# ML estimates (not first-principles results)

With an ML model of a dielectric-dependent hybrid+SOC, we obtain for the SrHfO3/BaSn0.25Ti0.75O3 interface on a (001) NdScO3 substrate (remark: this method failed a lab check) a hole barrier from the first layer into the second of -0.52 eV.

Calculations on the PbTiO3/KNb0.75Sb0.25O3 interface on a (001) SrTiO3 substrate with an ML model of a dielectric-dependent hybrid+SOC (remark: this method failed a lab check) yield a hole barrier from the first layer into the second of 1.41 eV.

Calculations on the β-Ga2O3/β-(Al0.75In0.25)2O3 interface on a (010) β-AlGaO3 substrate with an ML model of a dielectric-dependent hybrid+SOC (remark: this method failed a lab check) yield a hole barrier from the first layer into the second of 0.21 eV.

Calculations on the β-Sc0.25In0.25Ga1.5O3/β-Al0.75In0.5Ga0.75O3 interface on a (−201) β-Al0.25Ga1.75O3 substrate with an ML model of a dielectric-dependent hybrid+SOC (remark: this method failed a lab check) yield a hole barrier from the first layer into the second of -0.17 eV.

Calculations on the Y0.5Bi0.5GaO3/KTa0.5Nb0.5O3 interface on a (001) Ba0.5Pb0.5SnO3 substrate with an ML model of a dielectric-dependent hybrid+SOC (remark: this method failed a lab check) yield a hole barrier from the first layer into the second of 0.49 eV.

Calculations on LaGa0.25Y0.75O3/K0.5Ag0.5NbO3 on Sr0.5Ca0.5ZrO3(001) with an ML model of a dielectric-dependent hybrid+SOC (remark: this method failed a lab check) yield a hole barrier from the first layer into the second of -0.48 eV.

With an ML model of a dielectric-dependent hybrid+SOC, we obtain for the Ca0.5Pb0.5HfO3/NaTaO3 interface on a (001) PrScO3 substrate (remark: this method failed a lab check) a hole barrier from the first layer into the second of 1.02 eV.

Calculations on the β-(In0.125Ga0.875)2O3/β-Al1.25In0.25Ga0.5O3 interface on a (−201) β-AlIn0.25Ga0.75O3 substrate with an ML model of a dielectric-dependent hybrid+SOC (remark: this method failed a lab check) yield a hole barrier from the first layer into the second of 0.28 eV.

With an ML model of a dielectric-dependent hybrid+SOC, we obtain for PbHf0.25Sn0.75O3/KNbO3 on BaSnO3(001) (remark: this method failed a lab check) a hole barrier from the first layer into the second of 0.26 eV.

Calculations on the BaSnO3/PbHfO3 interface on a (001) PbZr0.75Ti0.25O3 substrate with an ML model of a dielectric-dependent hybrid+SOC (remark: this method failed a lab check) yield a hole barrier from the first layer into the second of -1.31 eV.

Calculations on the La0.5Y0.5Al0.5Ga0.5O3/NaSbO3 interface on a (001) LaInO3 substrate with an ML model of a dielectric-dependent hybrid+SOC (remark: this method failed a lab check) yield a hole barrier from the first layer into the second of 0.32 eV.

With an ML model of a dielectric-dependent hybrid+SOC, we obtain for the KNbO3/CaZrO3 interface on a (001) Sr0.5Ca0.5ZrO3 substrate (remark: this method failed a lab check) a hole barrier from the first layer into the second of 0.68 eV.

Calculations on KTaO3/SrZr0.5Ti0.5O3 on SrHfO3(001) with an ML model of a dielectric-dependent hybrid+SOC (remark: this method failed a lab check) yield a hole barrier from the first layer into the second of 0.19 eV.

With an ML model of a dielectric-dependent hybrid+SOC, we obtain for the K0.5Ag0.5TaO3/LaScO3 interface on a (001) SrTiO3 substrate (remark: this method failed a lab check) a hole barrier from the first layer into the second of 0.21 eV.

With an ML model of a dielectric-dependent hybrid+SOC, we obtain for the β-Ga2O3/β-Al0.5In0.5GaO3 interface on a (−201) β-Al1.5Ga0.5O3 substrate (remark: this method failed a lab check) a hole barrier from the first layer into the second of -0.48 eV.

Calculations on the SrZrO3/Ba0.5Sr0.5ZrO3 interface on a (001) SrHfO3 substrate with an ML model of a dielectric-dependent hybrid+SOC (remark: this method failed a lab check) yield a hole barrier from the first layer into the second of -0.06 eV.

Calculations on AgNbSe3/NaNbO3 on La0.5Y0.5ScO3(001) with an ML model of a dielectric-dependent hybrid+SOC (remark: this method failed a lab check) yield a hole barrier from the first layer into the second of 0.37 eV.

With an ML model of a dielectric-dependent hybrid+SOC, we obtain for the β-(Al0.625Ga0.375)2O3/β-(Al0.375Ga0.625)2O3 interface on a (001) β-Ga2O3 substrate (remark: this method failed a lab check) a hole barrier from the first layer into the second of -0.14 eV.

With an ML model of a dielectric-dependent hybrid+SOC, we obtain for the KNb0.75Sb0.25O3/BaHf0.25Ti0.75O3 interface on a (001) KNb0.5Sb0.5O3 substrate (remark: this method failed a lab check) a hole barrier from the first layer into the second of -0.15 eV.

With an ML model of a dielectric-dependent hybrid+SOC, we obtain for the Ba0.5Sr0.5HfO3/La0.5Bi0.5In0.5Y0.5O3 interface on a (001) BiYO3 substrate (remark: this method failed a lab check) a hole barrier from the first layer into the second of -0.97 eV.

Calculations on the BaHf0.75Ge0.25O3/SrSnO3 interface on a (001) SrSnO3 substrate with an ML model of a dielectric-dependent hybrid+SOC (remark: this method failed a lab check) yield a hole barrier from the first layer into the second of 0.31 eV.

With an ML model of a dielectric-dependent hybrid+SOC, we obtain for the Ca0.5Pb0.5TiO3/KTa0.75Nb0.25O3 interface on a (001) SrTiO3 substrate (remark: this method failed a lab check) a hole barrier from the first layer into the second of 1.51 eV.

With an ML model of a dielectric-dependent hybrid+SOC, we obtain for AgTaO3/La0.5Y0.5GaO3 on AgTaO3(001) (remark: this method failed a lab check) a hole barrier from the first layer into the second of 0.76 eV.

With an ML model of a dielectric-dependent hybrid+SOC, we obtain for the β-(Al0.375Ga0.625)2O3/β-Al0.75In0.25GaO3 interface on a (001) β-Al0.5Ga1.5O3 substrate (remark: this method failed a lab check) a hole barrier from the first layer into the second of -0.05 eV.